melt-quenched amorphous Sn0.72W0.19Zn0.09O2.1
functional: ML-r²SCAN+rVV10
remark: a learned potential made the glass
density: 6.5 g/cm³

amorphous Hf60Ge24Fe16 oxide
functional: ML-r²SCAN+rVV10
remark: a learned potential made the glass
density: 7.6 g/cm³

melt-quenched amorphous Ge0.23As0.19Sb0.18Te0.4
functional: ML-r²SCAN+rVV10
remark: a learned potential made the glass
density: 5.5 g/cm³

melt-quenched amorphous Ga0.27B0.04Se0.69
functional: ML-r²SCAN+rVV10
remark: a learned potential made the glass
density: 4.5 g/cm³

a-Co0.69Sr0.1B0.21
functional: ML-r2SCAN
remark: a learned potential made the glass
density: 7.0 g/cm³

melt-quenched amorphous As0.16Te0.33S0.51
functional: ML-r²SCAN+rVV10
remark: a learned potential made the glass
density: 4.0 g/cm³

melt-quenched amorphous Al0.83Nb0.09Ti0.08O1.63
functional: ML-r²SCAN+rVV10
remark: a learned potential made the glass
density: 3.5 g/cm³

melt-quenched amorphous Sn0.08Ge0.31S0.61
functional: ML-r²SCAN+rVV10
remark: a learned potential made the glass
density: 3.3 g/cm³

melt-quenched amorphous As0.38P0.13Se0.49
functional: ML-r²SCAN+rVV10
remark: a learned potential made the glass
density: 4.2 g/cm³

amorphous Cu74Zr26
functional: ML-r2SCAN
remark: a learned potential made the glass
density: 8.1 g/cm³

melt-quenched amorphous Ta0.66Si0.34O2.33
functional: ML-r²SCAN+rVV10
remark: a learned potential made the glass
density: 5.7 g/cm³

melt-quenched amorphous Fe0.54B0.26P0.2
functional: ML-r2SCAN
remark: a learned potential made the glass
density: 6.4 g/cm³

a-Zr0.54Ir0.11B0.35
functional: ML-r2SCAN
remark: a learned potential made the glass
density: 7.6 g/cm³

a-Fe0.61Zr0.09Si0.14B0.16
functional: ML-r2SCAN
remark: a learned potential made the glass
density: 6.8 g/cm³

melt-quenched amorphous Zr0.44Te0.42S0.14
functional: ML-r²SCAN+rVV10
remark: a learned potential made the glass
density: 5.8 g/cm³

melt-quenched amorphous silicon boron oxynitride (B/(Si+B) = 0.25, N/(N+O) = 0.59)
functional: ML-r²SCAN+rVV10
remark: a learned potential made the glass
density: 2.6 g/cm³